ML estimates for known or invented materials (not simulated directly):

ML-DFT-r2SCAN run on Zr3Mg2O8 (P-4m2, tetragonal) finished: zero point energy = 68.6 meV/atom
ML-DFT-r2SCAN run on RuNi4Zn7Zr4 (C2/m, monoclinic) finished: zero point energy = 29.9 meV/atom
ML-r2SCAN+rVV10 run on BiIn9Sb2Se18 (P2_1, monoclinic) finished: zero point energy = 23.3 meV/atom
ML-r2SCAN+U+rVV10 run on CrRb3F6 (R-3c, rhombohedral) finished: zero point energy = 41.0 meV/atom